Surrogate-model predictions

Fm-3m HoAs(100) on Fm-3m Cu(110) by surrogate r2SCAN+rVV10 -> interface separation energy 1.9 J/m²
TaAs(001)/Ti6Ge5(010) junction by surrogate r2SCAN+rVV10 -> interface separation energy 2.7 J/m²
P63/mmc Co(10-10) on I4/mmm HfH2(112) by surrogate r2SCAN+rVV10 -> interface separation energy 3.4 J/m²
Hf3Si2(110)/KCl(110) junction by surrogate r2SCAN+rVV10 (remark: this method failed a lab check: work of separation) -> interface separation energy 0.7 J/m²
LuMg(100)/AlN(10-10) junction by surrogate r2SCAN+rVV10 (remark: this method failed a lab check: work of separation) -> interface separation energy 2.5 J/m²
Fm-3m Ag(100) on C2/c CaAl4O7(110) by surrogate r2SCAN+rVV10 (remark: this method failed a lab check: work of separation) -> interface separation energy 1.1 J/m²
B-terminated CuAl2-type Ta2B(001) covered by Sc(0001) by surrogate r2SCAN+rVV10 (remark: this method has passed no lab check, and failed one on pairs that react) -> work of interfacial separation per unit area 3.9 J/m²
CrO2(101)/Ta3AlC2(0001) junction by surrogate r2SCAN+rVV10 -> interface separation energy 4.1 J/m²
Pt2Si3(10-10)/Ir(100) junction by surrogate r2SCAN+rVV10 -> interface separation energy 4.4 J/m²
Ti3SiC2(0001)/LaB6(111) junction by surrogate r2SCAN+rVV10 -> interface separation energy 3.9 J/m²
Ti3AlC(110)/Ni3P(100) junction by surrogate r2SCAN+rVV10 -> interface separation energy 4.9 J/m²
Pm-3m Ba3SnO(100) on I4/mmm Sr3Ti2O7(001) by surrogate r2SCAN+rVV10 (remark: this method failed a lab check: work of separation) -> interface separation energy 1.2 J/m²